Predictions of a model fitted to DFT for known or invented materials.

## SrCdZnSb2 (#156), iron substitutional on zinc (FeZn)
an ML model of the study of a defect (r2SCAN+rVV10, against HSE06's band edges) results
remark: further charges may be stable
defect formation energy at mid-gap under the most favorable growth conditions: 0.67 eV